Output of a DFT surrogate:

compound  space group  system  theory  result
In6MoO12  R-3  (21-34) surface, from the bulk band edges  ML-DFT-r2SCAN  electron affinity (EA) 4.41 eV
Ag3Bi3SnS8  R-3m  -  ML-DFT-r2SCAN  predicted rate of change of the minimum vertical gap with the natural logarithm of volume 3.07 eV